Neural-network predictions for known or invented materials.

Compound, Symmetry, Theory, Result
RbNa8Ga3As6, Pnma, ML-r2SCAN shifted to the HSE06 gap, optical birefringence (λ → ∞) 0.31
Y2Ni4Rh3, "Cmce, orthorhombic", ML-r²SCAN, ρ × λ (worst axis) 18.3 ×10⁻¹⁶ Ω m²